Machine-learning estimates, not calculations

## monoclinic HfO2, Sn replacing a Hf atom next to interstitial H
surrogate HSE06 results
complex binding energy, Sn_Hf(-2) + H_i(-1) → Sn_Hf–H_i(-3): -0.14 eV

## 4H-SiC, complex of Bi occupying one C site and the P_C substitutional defect at nearest-neighbour separation
ML-predicted HSE06 results
charge-conserving binding energy for Bi_C(+1) + P_C(+1) → Bi_C–P_C(+2): -0.51 eV

## monoclinic ZrO2, Pd atom at an interstitial site in charge state +4
ML-r2SCAN results
migration barrier: 3.39 eV

## wurtzite AlN (space group P63mc), Ba occupying one Al site in the first coordination shell of Ca substituting for Al
ML-predicted HSE06 results
remark: shallow levels aren't counted
(-1/-2) level measured from the valence band maximum: 2.21 eV

## β-Ga2O3 (space group C2/m), Hf on Ga's site next to P on O's site
ML-HSE06 results
complex binding energy for total charge +2: -0.65 eV

## wurtzite ZnO, complex of Be replacing a Zn atom and Li in place of one Zn atom
ML-HSE06 results
binding energy (positive if they attract) (Fermi level at the valence band's top): 0.39 eV

## α-Al2O3, Ge_Al-Co_i complex
ML-HSE06 results
remark: shallow levels aren't counted
+4/+3 thermodynamic level (from VBM): 0.43 eV